1. PbNa2Cl6 (space group #225): ML-r²SCAN and r²SCAN+rVV10 ε(0) 7.6
2. CdGa2Pb7Se7O23 (space group P-1): ML-r2SCAN ε(0) 23.3
3. GaAs2 (space group P21/c): ML-r2SCAN ε(0) 13.5
4. Ga3LaSrO7 (space group #35): ML-r2SCAN ε(0) 13.1
5. K3MgO5P (space group #8): ML-r2SCAN ε(0) 6.9
6. Ti4Fe20Mo3O47 (space group Cc): ML-r²SCAN+U+rVV10 ε(0) 23.7
7. MgCd2TeSe2 (space group Cmc21): ML-r²SCAN and r²SCAN+rVV10 ε(0) 8.8
8. ScH6P3O12 (space group #161): ML-r2SCAN ε(0) 5.18
9. Pd(OF)2·F2O (space group Cc): ML-r2SCAN ε(0) 5.55
10. KYSe2O6 (space group #15): ML-r²SCAN0 ε(0) 7.7
11. ScSe2Br (space group #11): ML-r²SCAN and r²SCAN+rVV10 ε(0) 12.0
12. MgLi2S2 (space group #156): ML-r2SCAN ε(0) 9.1
13. WCu3CaO6 (space group #4): ML-r²SCAN0 ε(0) 13.9
14. LiSi2N3 (space group #36): ML-r2SCAN ε(0) 8.4
15. ZnLi2SiO4 (space group #7): ML-r²SCAN+rVV10 ε(0) 6.21
16. NaIO2F2 (space group #29): ML-r2SCAN ε(0) 6.02
17. C13H16N2O5 (space group #2): ML-r2SCAN ε(0) 4.26
18. TlGaS2O8F2 (space group #14): ML-r²SCAN and r²SCAN+rVV10 ε(0) 7.9
19. Zn2NBr (space group Pnma): ML-r2SCAN ε(0) 18.5
20. Pa5Sb3O17 (space group #1): ML-r2SCAN ε(0) 27.2
21. ZrSc2CaO6 (space group #146): ML-r2SCAN ε(0) 17.7
22. CaAlO4Ac (space group #37): ML-r2SCAN ε(0) 21.5
23. VCa5O6 (space group #12): ML-r²SCAN+U, with HSE06's ε∞ ε(0) 12.2
24. Cs2ZnSbS4H (space group #2): ML-r2SCAN ε(0) 7.5